Calculated results with some random noise added

{"compound": "wurtzite GaN", "system": "complex of substitutional Be on the Ga sublattice and Li on the Ga site", "method": "approximate HSE06", "remark": "the host may rearrange around Be_Ga–Li_Ga(+1)", "binding energy when E_F lies at the valence band's top [eV]": 1.45}
{"compound": "AlAs", "system": "vacancy-mediated Sc_Al (V_Al partner) carrying total charge -3, zinc-blende", "method": "approximate HSE06", "long-range migration barrier (in all three dimensions) [eV]": 1.8}
{"compound": "beta-Ga2O3", "space_group": "C2/m", "system": "Be on Ga's site next to Ca on Ga's site", "method": "approximate HSE06", "energy gain upon Be_Ga(0) + Ca_Ga(-1) → Be_Ga–Ca_Ga(-1) [eV]": 0.21}
{"compound": "m-HfO2", "system": "complex of Sn on the Hf site and an extra, interstitial O atom", "method": "approximate HSE06", "reaction energy gain for Sn_Hf(0) + O_i(-2) → Sn_Hf–O_i(-2) [eV]": 0.62}
{"compound": "β-Si3N4", "space_group": "P63/m", "system": "phosphorus on the silicon site paired with phosphorus replacing a silicon atom", "method": "approximate HSE06", "remark": "P_Si–P_Si(-6) may not be converged; some electrons of P_Si–P_Si(-6) may be the host's own; some electrons of P_Si(-3) may be the host's own", "binding energy (positive if they attract) (Fermi level at the conduction band's bottom) [eV]": -2.14}
{"compound": "MoS2", "space_group": "P63/mmc", "system": "Ga migration by the interstitial mechanism, bulk 2H, charge +1", "method": "approximate HSE06", "remark": "r2SCAN's barrier changed by -0.12 eV from the smaller supercell to the larger, so it may not be converged in the cell's size", "migration barrier (within the (0 0 1) plane) [eV]": 1.39}
{"compound": "ZrO2", "space_group": "P21/c", "system": "vacancy-assisted N on O sites (with V_O) with charge +1, monoclinic", "method": "approximate HSE06", "migration barrier (within the (1 0 0) plane) [eV]": 1.93}
{"compound": "bixbyite In2O3", "system": "C_O-Zr_In complex", "method": "approximate HSE06", "binding energy (positive if they attract) (C_O(+2) + Zr_In(+1) + 3 e⁻ → C_O–Zr_In(0)) [eV]": -0.34}